Learned estimates of DFT results for real and hypothetical materials (not simulated directly):

[ML-r2SCAN meta-GGA] Sr(OH)2 [P2_1/c], (010)-oriented surface: ionization potential = 5.2 eV
[ML-r²SCAN+rVV10] UO2(SeO4) [C2/m], (001)-oriented surface: ionization potential = 9.0 eV
[ML-r2SCAN meta-GGA] PtSnS4 [P-3m1], (01-11)-oriented surface: ionization potential = 6.1 eV
[ML-r2SCAN meta-GGA] Na2TlSiAsPbO8 [Pc], (010) surface: ionization potential = 5.8 eV
[ML-r2SCAN meta-GGA] NaAlSeS [Cc], (010)-oriented surface: ionization potential = 5.7 eV
[ML-r2SCAN meta-GGA] K3AuO2 [R-3c], (01-12)-oriented surface: ionization potential = 2.4 eV
[ML-r2SCAN meta-GGA] Sr2ZnO2Cl2 [I4/mmm], (104)-oriented surface: ionization potential = 4.6 eV
[ML-r2SCAN meta-GGA] K2CeAg2S4 [C2/m], (10-1) surface: ionization potential = 4.4 eV
[ML-r²SCAN+rVV10] Cs3Ag2O4 [Cmcm], (001) surface: ionization potential = 2.9 eV
[ML-r²SCAN+rVV10] HgZn2Be2S5 [P2/c], (001)-oriented surface: ionization potential = 6.2 eV
[ML-r2SCAN meta-GGA] Rb2MoO4 [Fd-3m], (100)-oriented surface: ionization potential = 5.9 eV
[ML-r2SCAN meta-GGA] SrCuScS3 [C2/m], (100) surface: ionization potential = 4.4 eV
[ML-r²SCAN+rVV10] C14H8F6N2 [P2_1/c], (10-2)-oriented surface: ionization potential = 6.1 eV
[ML-r2SCAN meta-GGA] NaReO4 [I4_1/amd], (112)-oriented surface: ionization potential = 8.3 eV
[ML-r2SCAN meta-GGA] Li2Ga3TaO8 [R-3m], (01-12)-oriented surface: ionization potential = 6.6 eV
[ML-r²SCAN+rVV10] Na2ZnAlSn4 [P2_1], (001)-oriented surface: ionization potential = 3.7 eV
[ML-r2SCAN meta-GGA] Cs7AlNb2O10 [P-1], (001)-oriented surface: ionization potential = 3.2 eV
[ML-r2SCAN meta-GGA] InGaBr4 [P2/c], (100) surface: ionization potential = 6.6 eV
[ML-r2SCAN meta-GGA] Ca2ZnHf2O7 [P-421m], (001) surface: ionization potential = 4.5 eV
[ML-r2SCAN meta-GGA] AgLaI4 [I4_1/amd], (112)-oriented surface: ionization potential = 6.4 eV
[ML-r²SCAN+rVV10] C12H21NO [P2_1], (010)-oriented surface: ionization potential = 5.0 eV
[ML-r2SCAN meta-GGA] CsScTe2 [R-3m], (10-11)-oriented surface: ionization potential = 3.7 eV
[ML-r2SCAN meta-GGA] Mg2HfTiO6 [R3], (02-21) surface: ionization potential = 6.6 eV
[ML-r²SCAN+U] Cu(PO3)2 [Cmc2_1], (010)-oriented surface: ionization potential = 8.6 eV